Approximate values: calculated results with some random noise added.

Approximate r2SCAN+rVV10 | Fm-3m MgO(100) on Pa-3 ZnSe2(100) | separation work | about 0.61 J m-2
The impurity energy in bulk germanium relative to bulk silicon obtained with approximate hybrid DFT (HSE06) for Te_Ge or Te_Si at the Ge/Si(001) interface (sheet concentration of 1.69×10¹⁴ atoms/cm²) is -0.01 eV.
For MoSeTe on CdI2, approximate r2SCAN+rVV10 with HSE06 band edges gives the conduction band offset (MoSeTe relative to CdI2) as 0.3 eV.
This section concerns Co hopping between interstitial positions in 3C-SiC (singly positive, unpaired electrons: 2), whose ΔE_m for 3D migration in approximate hybrid DFT (HSE06) is about 2.71 eV.
Approximate hybrid DFT (HSE06) predicts the pair binding energy (> 0 is attractive) for neutral pair from neutral constituents for substitutional Si on the Ge site complexed with substitutional Si on the Ge site in tetragonal GeO2 to be about -0.47 eV.
Question: For W migration by the vacancy mechanism in Cu (Fm-3m, fcc, on Cu's site, paired with a vacancy of Cu), what is the E_form(vacancy) in approximate DFT (r2SCAN)? Answer: 1.3 eV.
For a-Ti0.50Si0.50/Si contact sample #6 with Si-site Ga in the film (site #1, neighbors 2 × Ti, 4 × Si), approximate r2SCAN (VASP, relaxed) gives the ΔE_seg (bulk reference) as about -1.1 eV.
